Properties predicted by machine learning for possibly hypothetical materials (not calculations):

Within ML-r²SCAN, La3Co2Ir13Pt12 [Cmmm, No. 65] is found to have a lowest of the three principal unscreened plasma energies of 2.6 eV. AgSr2AlO4 [I-42m, No. 121] (absolute temperature 300 K) was studied in ML-r²SCAN, where its heat-capacity-weighted anharmonic linewidth-to-frequency ratio in percent equals 5.3. Cu2C4Bi2H4SI2 [P-1] was studied in ML-r²SCAN, where its r²SCAN energy gap without spin-orbit interaction equals 1.1 eV. the InGaP (In fraction 0.625)/InAlAs (In fraction 0.625) heterojunction, coherently strained to (001)-oriented InP was studied in ML-HSE06 with spin–orbit coupling, where its estimated bandgap of the second layer equals 1.1 eV. Within ML-r2SCAN with spin–orbit coupling, Ca3BeGa2O7 [Cmc21, No. 36] is found to have a r²SCAN energy gap with spin-orbit interaction of 4.0 eV. Within ML-r²SCAN, Li2BaSiS4 [I-42m, No. 121] is found to have a longitudinal piezoelectric d constant maximised over direction of 4 pC/N. Within ML-r²SCAN, BaCa7Zn5Cd4Cu [R-3m, No. 166] is found to have a modulus of elasticity of 43 GPa. Within ML-r²SCAN, V2SiGe [P-3] is found to have a volume of 14 Å3/atom. Within ML-r2SCAN with spin–orbit coupling, Ge3Bi2O9 [P63/m, No. 176] is found to have a SOC-induced spin-splitting parameter α (conduction band) of 0.000 eV Å. ZnAl2SnAs4 [I-42m, No. 121] was studied in ML-r2SCAN with spin–orbit coupling, where its conduction-band spin splitting Δc equals 0 meV. YMn6Ge6 [Immm] was studied in ML-r²SCAN, where its bulk resistivity × electron mean free path equals 31 ×10⁻¹⁶ Ω m². MnAl2SnPt4 [F-43m] was studied in ML-r²SCAN, where its Debye temp. equals 192 K. Ca4Y3SnBi19 [P21/m, No. 11] was studied in ML-r²SCAN, where its zero-point energy (ZPE) equals 15 meV per atom. Within ML-r²SCAN, Ni7Zn3 [C2/m, No. 12] is found to have an interband ε2 averaged over 800–2500 nm of 51. The (100) surface of TeO(SO4)2 [P21/c] was studied in ML-r2SCAN+rVV10, where its isotropic part of the surface stress tensor (positive for tension) equals 0.1 N/m. Within ML-r2SCAN+rVV10, BaO2(001) [I4/mmm] with a ZnTiO3(10-14) [R-3] overlayer is found to have an interface dipole Δ of 1.0 eV.